Estimated by a model fitted to DFT

## zinc-blende InP (space group F-43m), one Sb atom in place of a host In atom as a nearest neighbour of the Si_In substitutional defect
ML-predicted HSE06 results
association energy for Sb_In(+1) + Si_In(+1) + e⁻ → Sb_In–Si_In(+1): -0.06 eV